Machine-learning estimates, not calculations

ML-predicted r2SCAN+rVV10 run on P4/mmm TiAl(110) on Fm-3m Co(100) finished: work of separation = 4.49 J/m²
ML-predicted r2SCAN+rVV10 run on Pm-3m TbHg(111) on P6/mmm SrPd5(11-21) finished: work of separation = 3.31 J/m²
ML-predicted r2SCAN+rVV10 run on zinc-blende BeTe(110) deposited on monoclinic Cu2GeSe3(010) finished: work of separation = 1.2 J/m²
ML-predicted r2SCAN+rVV10 run on TaN(10-10) (P-6m2) deposited on CaCu5-type YCo5(0001) finished: work of separation = 3.06 J/m²
ML-predicted r2SCAN+rVV10 run on rhombohedral Ni3C(01-12) deposited on WC-type MoP(10-10) finished: work of separation = 3.93 J/m²
ML-predicted r2SCAN+rVV10 run on cubic MgAu(111) deposited on hexagonal TaS2(0001) finished: work of separation = 1.56 J/m²
ML-predicted r2SCAN+rVV10 run on cubic Ir(111) deposited on hexagonal MnSb(10-11) finished: work of separation = 3.32 J/m²
ML-predicted r2SCAN+rVV10 run on cubic BaSnO3(100) deposited on rhombohedral RbLuS2(0001) finished: work of separation = 0.6 J/m²
ML-predicted r2SCAN+rVV10 run on film of Fe(110) on ZnAl2O4(001) (remark: this method failed a lab check: a work of adhesion's change between two substrates) finished: work of separation = 1.35 J/m²
ML-predicted r2SCAN+rVV10 run on cubic LuPd(100) deposited on cubic NiAl(110) finished: work of separation = 3.06 J/m²
ML-predicted r2SCAN+rVV10 run on cubic TmAu(111) deposited on rhombohedral Bi2Te2S(0001) (remark: this method failed a lab check: work of separation) finished: work of separation = 1.7 J/m²
ML-predicted r2SCAN+rVV10 run on tetragonal TiH2(101) deposited on cubic LiZn(100) finished: work of separation = 1.38 J/m²